Formula; Method; Interface energy [J/m²]
NbPtSi/ZnS (001) stack; ML-DFT (r2SCAN); 1.35
VSb2 on CdS(0001); ML-DFT (r2SCAN); 0.50
NbO/GaSb (100) stack; ML-DFT (r2SCAN); -0.19
ErGa2 on Si(110), with segregated Er; ML-DFT (r2SCAN); 0.20
ErH₂/Si (100) stack; ML-DFT (r2SCAN); 0.54
TiNi/In₂AsP (001) stack; ML-DFT (r2SCAN); -0.17
NbNi₃/SiGe (100) stack; ML-DFT (r2SCAN); 0.34
ScCo/GaN (101̄0) stack; ML-DFT (r2SCAN); 0.15
YGa/c-BN (001) stack; ML-DFT (r2SCAN); 2.73
V₃Pd/6H-SiC (0001) stack; ML-DFT (r2SCAN); 1.44
YRh5 on SiGe(110); ML-DFT (r2SCAN); -2.52
Gd/In₂AsP (001) stack; ML-DFT (r2SCAN); -3.58
Zr2Si on 3C-SiC(001); ML-DFT (r2SCAN); 1.98
RuO2 on GaSb(001); ML-DFT (r2SCAN); -2.09
Hf₅Sn₃/CdS (101̄0) stack; ML-DFT (r2SCAN); -0.48
W₅Si₃/Si (111) stack, with segregated Zn; ML-DFT (r2SCAN); 1.36